Ac6YPa4In3Se4N14 [Imm2], (011) surface plane by ML-r2SCAN → specific surface energy 1.1 J m-2
ZnAlMoO4 [Cmcm], (100) surface plane by ML-r2SCAN+rVV10 → specific surface energy 1.6 J m-2
CoTc2Mo2Rh [P-6m2], (21-30) surface by ML-r2SCAN+rVV10 → specific surface energy 3.2 J m-2
Al4SnO2 [P6_3/mmc], (10-11) surface plane by ML-r2SCAN → specific surface energy 0.5 J m-2
MnMo3Al [P2_1/c], (021) surface plane by ML-r2SCAN → specific surface energy 2.6 J m-2
Mn3MoO6 [R-3], (01-12) surface plane by ML-r2SCAN+rVV10 → specific surface energy 1.1 J m-2
TiV2Al [P4/nmm], (001) surface plane by ML-r2SCAN → specific surface energy 1.7 J m-2
Ba3Ga2N4 [C2/c], (001) surface by ML-r2SCAN → specific surface energy 0.6 J m-2
HoGa2Cu4Ni4 [P-62m], (11-21) surface plane by ML-r2SCAN → specific surface energy 1.7 J m-2
Pt2VSe3 [P2_1/m], (10-2) surface plane by ML-r2SCAN+rVV10 → specific surface energy 0.3 J m-2
PbB2S4 [Cccm], (010) surface plane by ML-r2SCAN → specific surface energy 0.2 J m-2
Zn (zinc metal) [P6_3/mmc], (0001) surface plane by ML-r2SCAN → specific surface energy 0.5 J m-2